Estimates, from a fitted model

For each compound: ML-estimated Debye temperature [K]; ML-estimated atomic volume [Å³]; ML-estimated Young modulus [GPa]
Na2CdI4: 115 38 14.4
Ni0.49Os0.51 (P63/mmc, No. 194): 412 12.5 372
HoBS3 (C2/c, No. 15): 317 19.1 86
HoNi4Cu: 369 13.5 183
Mo0.08Nb20.32Ru5.7Ge3.9: 409 16.6 265
LaGe2Os3: 301 17.6 208
GdTbDyYErNi5: 226 20 80
Yb3Ge2: 208 25 77
LuGeRu2: 345 15.7 230
Co3Bi2Se2: 205 18.9 80
Nb0.76Sc0.24: 236 19.0 79
GdCdAg2: 186 21 64
Nb4.92Ta0.08Ge2C: 424 15.4 274
NdRh4P4: 379 15.5 215
ZrTaCrNb: 265 17.9 119
RhB2: 593 8.9 302